Task: estimate the ML-DFT-r2SCAN result for a dilute solid solution of gold in calcium metal (P6_3/mmc, #194).
Answer: enthalpy of solution from the pure element -0.93 eV

Q: What does ML-DFT-r2SCAN give for CrSi/ZnSe(110)?
A: The interfacial energy γ is 1.90 J m-2.

Q: What does ML-DFT-HSE06 give for Na2Hf(OH)6 (R-3, #148)?
A: The estimated bandgap energy is 6.48 eV.

Task: estimate the ML-DFT-r2SCAN result for Ce2Al4Ga6FeNiIr4 (R3m, #160).
Answer: estimated bandgap energy 0.00 eV

Q: What does ML-DFT-r2SCAN give for Y5U2Sb2Te5 (R-3m)?
A: The electron-phonon resistivity at 300 K is 57 μΩ-cm.

Q: What does ML-RPBE give for a (112) slab of Ca2Ni3GaSi4 (P-4m2, #115)?
A: The RPBE adsorption energy of OH is -0.98 eV.

Q: What does ML-r2SCAN+rVV10 give for a (10-10) slab of Zr5RuPb3 (P6_3/mcm, #193)?
A: The γ_surf is 1.28 J m-2.

Task: estimate the ML-DFT-r2SCAN result for a (21-30) slab of Mg6P (P6_3/m, #176).
Answer: work function 3.51 eV

Q: What does an ML model of a dielectric-dependent hybrid+SOC give for the PbSnO3/LaGaO3 heterojunction on Sr0.5Pb0.5Hf0.5Sn0.5O3(001) (remark: this method failed a lab check)?
A: The ΔEv (PbSnO3 relative to LaGaO3) is 0.51 eV.

Q: What does ML-r2SCAN+rVV10 give for Tl6P5H12Br3N10O6 (P21/c)?
A: The E_form is -0.84 eV atom⁻¹.

Task: estimate the ML-DFT-r2SCAN result for Ti3VZnO8 (Cm, #8).
Answer: orientation-averaged linear expansion coefficient α(300 K) 6.3 ×10⁻⁶ K⁻¹

Task: estimate the ML-r2SCAN on a learned potential's paths result for Cu migration by the vacancy mechanism in SrZnCu4Se2O8 (C2/c) (charge: 1, path: the easiest).
Answer: activation energy for migration 0.79 eV

Task: estimate the ML-DFT-r2SCAN result for beryllium orthosilicate (I-42m, #121).
Answer: ion-clamped dielectric constant (r²SCAN) 2.80

Task: estimate the ML-DFT-HSE06 result for CsTlP2S6 (Imm2).
Answer: estimated bandgap energy 3.00 eV

Task: estimate the ML-DFT-r2SCAN result for a (120) slab of Gd3MgSi (Cmmm, #65).
Answer: work function 3.30 eV

Task: estimate the ML-DFT-r2SCAN result for Co3SiSnRu3 (Cm, #8).
Answer: E_form -0.04 eV atom⁻¹